Approximate values from a learned model for known or invented materials.

crystal, space group, case, functional, remark, result
CdF4Sn, No. 129, -, ML-r2SCAN+rVV10, -, estimated derivative of the smallest direct gap with respect to ln V 3.1 eV
B2PuTc, No. 62, -, ML-DFT (r2SCAN), -, DOS at E_F 0.56 per eV per atom
Rb2Zn3(P2O7)2, P21, -, ML-DFT (r2SCAN), -, optical anisotropy Δn 0.01
Ba2CuSb3, No. 25, -, ML-DFT (r2SCAN), -, saturation magnetization 0.02 T
CsNaO3Ti, No. 15, "(010)-oriented surface, from the bulk band edges", ML-DFT (r2SCAN), -, electron affinity (EA) -0.5 eV
FrSrTaTl2H2Br12, P3m1, -, ML-r2SCAN+rVV10 shifted to the HSE06 gap, -, ideal solar conversion efficiency of a 0.5 micron thick PV cell without phonon-assisted absorption 9 %
CuGe4La2Pd3, No. 115, -, ML-DFT (r2SCAN), -, reflectance (λ = 550 nm) 47 %
MgMnGa4S8, P-4, -, ML-DFT (r2SCAN), -, energy distance to the next-lowest conduction band with the same spin orientation 0.1 eV
B3W, No. 123, -, ML-DFT (r2SCAN), -, imaginary part of the dielectric constant at a wavelength of 633 nm 11
Ba2Hf14SiS7, R-3m, -, ML-DFT (r2SCAN), -, lowest unscreened intraband plasma energy over electric-field directions 1.2 eV
Ba3Cr2Si3, No. 63, -, ML-DFT (r2SCAN), -, electrical resistivity times electron mean free path (ρ·λ) for transport along the best axis 33 ×10⁻¹⁶ Ω m²
CsIn(HAsO4)2, P21/c, -, ML-r2SCAN with spin–orbit coupling, -, spin-splitting parameter α of the conduction band 0.000 eV Å
Y(0001) on Al-ended Ti2AlN(0001) (211 MAX structure), -, -, ML-r2SCAN+rVV10, this method failed a lab check, wetting angle 0 deg
HfZr5C6, C2/m, -, ML-DFT (r2SCAN), -, reflectance (λ = 450 nm) 38 %
CoSn4Sr2Zn3, No. 115, -, ML-DFT (r2SCAN), -, energy of the lowest-lying plasmon 12 eV
Ba7Nb2O30Zr9, No. 162, T = 300 K, ML-DFT (r2SCAN), -, lattice thermal conductivity at a grain size of 100 nm 2.2 W m-1 K-1